Rough figures, taken from calculations and perturbed at random

At the approximate HSE06 level, a Si atom occupying an Al site next to a missing As atom in cubic AlAs (remark: Si_Al–v_As(-2) can rearrange into a lower defect; Si_Al–v_As can rearrange into a lower defect; at or just beyond a band edge in HSE06) shows a transition level for -1/-2 relative to the VBM of 2.1 eV. According to approximate HSE06, germanium on the silicon site beside fluorine at a carbon site in 4H-SiC has a transition level for +3/+1 relative to the VBM of 1.2 eV. According to approximate HSE06, the 1NN complex of substitutional Mg on the B site with C on the B sublattice in bulk hexagonal BN has a transition level above valence band (+1/0) of 0.87 eV. At the approximate HSE06 level, a complex of Mg substituting for Hf and Sc substituting for Hf in HfZrO4 (Pc) (an ordered alloy) (remark: the host may rearrange around Mg_Hf–Sc_Hf(0)) shows a 0/-1 thermodynamic level (from VBM) of 0.61 eV. At the approximate HSE06 level, Ca on the Ga sublattice immediately neighbouring the Ga interstitial in beta-Ga2O3 (C2/m) shows a +2/0 charge-state transition energy above the VBM of 4.33 eV. At the approximate HSE06 level, a complex of substitutional B on the C sublattice and a V_C vacancy in diamond (C) (remark: B_C–v_C(-3) may not be converged) shows a E(-2/-3) − E_VBM of 5.52 eV. According to approximate HSE06, the As_Si-V_O complex in α-quartz SiO2 (P3221) (remark: As_Si–v_O(+3) may not be converged; the host may rearrange around As_Si–v_O(+2); As_Si–v_O(+2) may not be converged; at or just beyond a band edge in HSE06) has a E(+3/+2) − E_VBM of -0.8 eV. At the approximate HSE06 level, Al at a site normally held by Hf immediately neighbouring a single F atom replacing O in monoclinic HfO2 shows a transition level for +1/0 relative to the VBM of 0.8 eV. According to approximate HSE06, Sn occupying one Ga site next to Ga substituting for As in zinc-blende GaAs (remark: Ga_As–Sn_Ga(0) can rearrange into a lower defect; Ga_As–Sn_Ga(-1) can rearrange into a lower defect) has a 0/-1 charge-state transition energy above the VBM of 0.71 eV. At the approximate HSE06 level, a vacancy of O next to a vacancy of Y in bixbyite Y2O3 (remark: the host may rearrange around v_O–v_Y(+3); the host may rearrange around v_O–v_Y(+2)) shows a (+3/+2) level measured from the valence band maximum of 0.26 eV. According to approximate HSE06, the V_Ga defect with the P-on-N substitution as its nearest neighbour in wurtzite GaN (remark: P_N–v_Ga(0) can rearrange into a lower defect; P_N–v_Ga can rearrange into a lower defect) has a thermodynamic charge transition level (0/-1) from the valence band of 1.47 eV.